# Properties predicted by machine learning for real and hypothetical materials (not calculations)

When FeCr(BF4)F2 in P1 is calculated with ML-r2SCAN+U and HSE06, the high-frequency dielectric constant is 2.12.